{"compound": "LiNa₂KO₂", "space_group": "Pnnm, No. 58", "system": "at T = 300 K", "method": "ML-r2SCAN", "median free path (heat carriers) [nm]": 4.0}